Machine-learning estimates, not calculations

* P3₁21 germanium dioxide (011̄1)/Fm3̄m hafnium oxide (110) interface: ML-estimated r²SCAN+rVV10 work of separation (WoS) 1.45 J m-2